Surrogate-model predictions

P63/mmc TiSe(10-10)/I4/mcm CuAl2(110) stack | surrogate r²SCAN+rVV10 | interfacial work of separation: 1.1 J m⁻²
Cu3Au(111) on HfGeO4(001) (scheelite structure) | surrogate r²SCAN+rVV10 (remark: this method failed a lab check: a work of adhesion's change between two substrates) | interfacial work of separation: 0.8 J m⁻²
Pm-3m PdCu3(110) on F-43m GaP(110) | surrogate r²SCAN+rVV10 (remark: this method failed a lab check: work of separation) | interfacial work of separation: 2.2 J m⁻²
Pm-3m NbO(110)/P21/c SrBiO3(010) stack | surrogate r²SCAN+rVV10 (remark: this method failed a lab check: work of separation) | interfacial work of separation: 3.6 J m⁻²
Pm-3m CoAl(110) on P42/mnm V8N(110) | surrogate r²SCAN+rVV10 | interfacial work of separation: 4.1 J m⁻²
Fm-3m ThN(100)/P63/mmc Nd(0001) stack | surrogate r²SCAN+rVV10 | interfacial work of separation: 1.8 J m⁻²
Sn(100)/Y2Si2O7(110) interface | surrogate r²SCAN+rVV10 (remark: this method failed a lab check: a work of adhesion's change between two substrates) | interfacial work of separation: 0.5 J m⁻²
P4/mmm FePd(101) on I4/mmm Gd2BiO2(001) | surrogate r²SCAN+rVV10 | interfacial work of separation: 2.9 J m⁻²
Fm-3m LuS(100)/P-31m Ta2N(0001) stack | surrogate r²SCAN+rVV10 | interfacial work of separation: 2.8 J m⁻²
Pm-3n Nb3Au(111) on Fm-3m LaN(100) | surrogate r²SCAN+rVV10 (remark: this method failed a lab check: work of separation) | interfacial work of separation: 2.7 J m⁻²
I41/amd Sn(100)/Pm-3m CoGa(110) stack | surrogate r²SCAN+rVV10 | interfacial work of separation: 1.7 J m⁻²
P4/mmm TiAlN2(001) [rock salt (100)] on P63/mmc TaS2(0001) | surrogate r²SCAN+rVV10 | interfacial work of separation: 2.3 J m⁻²
Pnma Pd3B(010)/R-3c Al2O3(0001) stack | surrogate r²SCAN+rVV10 (remark: this method failed a lab check: work of separation) | interfacial work of separation: 1.5 J m⁻²
Im-3m Ta(111)/Im-3m Li(110) stack | surrogate r²SCAN+rVV10 | interfacial work of separation: 2.2 J m⁻²
P63/mmc Co(0001)/P21/c ZrO2(110) stack | surrogate r²SCAN+rVV10 (remark: this method failed a lab check: work of separation) | interfacial work of separation: 1.3 J m⁻²
I-42d CuInS2(101)/R-3m SrCN2(11-20) stack | surrogate r²SCAN+rVV10 | interfacial work of separation: 1.2 J m⁻²
Nb(110)/MoC(10−11) interface | surrogate r²SCAN+rVV10 (remark: this method has passed no lab check, and failed one on pairs that react) | interfacial work of separation: 4.7 J m⁻²
P63/mmc Sr(0001)/Pm-3n Nb3Pt(111) stack | surrogate r²SCAN+rVV10 | interfacial work of separation: 2.4 J m⁻²
Cmcm V2B3(111)/P4/nmm AgLaOS(001) stack | surrogate r²SCAN+rVV10 (remark: this method failed a lab check: work of separation) | interfacial work of separation: 1.8 J m⁻²
P4/mmm MnIr(110)/Pm-3m TiTc(110) stack | surrogate r²SCAN+rVV10 | interfacial work of separation: 4.9 J m⁻²
I4/mmm Mn2Au(001) on P4132 Ta3Al2C(100) | surrogate r²SCAN+rVV10 | interfacial work of separation: 4 J m⁻²
R-3m Y2C(0001)/F-43m SiC(111)A stack | surrogate r²SCAN+rVV10 (remark: this method failed a lab check: work of separation) | interfacial work of separation: 3.5 J m⁻²
I4/mmm In(110)/R-3m B(01-12) stack | surrogate r²SCAN+rVV10 (remark: this method failed a lab check: work of separation) | interfacial work of separation: 2.2 J m⁻²
Cmc21 Bi2GeO5(110) on P-3m1 CaZn2As2(10-11) | surrogate r²SCAN+rVV10 | interfacial work of separation: 0.8 J m⁻²